| crystal | space group | case | theory | result |
|---|---|---|---|---|
| Be4Fe3HgTe4Se5 | P-1 | temperature: 300 | ML-r2SCAN | mean lattice thermal conductivity with one isotope of each element at 300 K by the Boltzmann equation in r2SCAN 2.66 W/(m K) |
| Y<sub>2</sub>MnV<sub>2</sub>O<sub>9</sub>H | P-1, triclinic | temp. 300 K | ML-r2SCAN+U | isotopically pure lattice thermal conductivity 4.4 W/(m K) |
| silver scandium zirconium sulfide (AgScZrS<sub>4</sub>) | Imma, orthorhombic | temp. 300 K | ML-r2SCAN | isotopically pure lattice thermal conductivity 2.40 W/(m K) |
| hafnium magnesium zirconium sulfide (Hf<sub>3</sub>Mg<sub>4</sub>Zr<sub>3</sub>S<sub>16</sub>) | P1, triclinic | - | ML-r2SCAN | mean lattice thermal conductivity with one isotope of each element at 300 K by the Boltzmann equation in r2SCAN 2.92 W/(m K) |
| Zn3Fe2GeS8 | Aem2 | at 300 K | ML-r2SCAN | isotopically pure lattice thermal conductivity 6.9 W/(m K) |
| Sr<sub>4</sub>Sb<sub>2</sub>O | P2<sub>1</sub>/m, monoclinic | temp. 300 K | ML-r2SCAN | isotopically pure lattice thermal conductivity 1.24 W/(m K) |
| TlAgSeS | Cc, monoclinic | temp. 300 K | ML-r2SCAN+rVV10 | isotopically pure lattice thermal conductivity 0.53 W/(m K) |
| Zn<sub>2</sub>Li<sub>2</sub>Ge<sub>2</sub>O<sub>7</sub> | Ama2, orthorhombic | temp. 300 K | ML-r2SCAN | isotopically pure lattice thermal conductivity 6.6 W/(m K) |